A fitted model's guesses for real and hypothetical materials (not first-principles results)

Calculations on B₂As₃P₅O₂₀ in No. 194 with ML-r²SCAN yield an ε_∞ (r2SCAN) of 2.7.